# Neural-network predictions for materials that may not exist

We ran ML-r²SCAN on Zn2SnGeSb4 in I-4 and found that its isotropic average of the lattice thermal conductivity tensor at 300 K without isotopic disorder (phonon Boltzmann equation, r2SCAN meta-GGA) is 13.1 W/(m K).
We ran ML-r2SCAN+rVV10 on ordered MoTe0.5Se1.5 in P21/m, monoclinic (temperature: 300) and found that its isotropic average of the lattice thermal conductivity tensor at 300 K without isotopic disorder (phonon Boltzmann equation, r2SCAN meta-GGA) is 19.8 W/(m K).
We ran ML-r2SCAN with HSE06 band edges on the LaRu2/ZnS(001) metal-semiconductor junction (remark: this method failed a lab check) and found that its n-type Schottky barrier height is 0.77 eV.
We ran ML-r2SCAN+U on Al2PtMn4B4O12 in I-42m, tetragonal and found that its bulk modulus B_0 is 151 GPa.
We ran ML-r2SCAN+U+rVV10 on AgW(PO4)2 in C2/m and found that its ΔE_f is -2.08 eV/atom.
When Ag(111) deposited on LaOBr(001) (matlockite structure) is calculated with ML-r2SCAN+rVV10 (remark: this method failed a lab check), the work of interfacial separation per unit area is 0.36 J m⁻².
We ran ML-GGA-PBEsol on Zn11CuZr in C2/m, monoclinic and found that its ΔE_f is -0.18 eV/atom.
We ran ML-GGA-PBEsol on Rh3Fe5 in Cmmm, orthorhombic and found that its resistivity ρ at 300 K is 4.7 μΩ-cm.